KNbO3/PbZrO3 heterojunction on La0.5Y0.5Sc0.75Lu0.25O3(001) / an ML model of a dielectric-dependent hybrid+SOC (remark: this method failed a lab check) / barrier height for electrons going from KNbO3 to PbZrO3 1.22 eV
KxAg1−xNbO3 (x = 0.5)/KxNa1−xSbO3 (x = 0.5) heterojunction on LaAl0.75Ga0.25O3(001) / an ML model of a dielectric-dependent hybrid+SOC (remark: this method failed a lab check) / barrier height for electrons going from K0.5Ag0.5NbO3 to K0.5Na0.5SbO3 -0.68 eV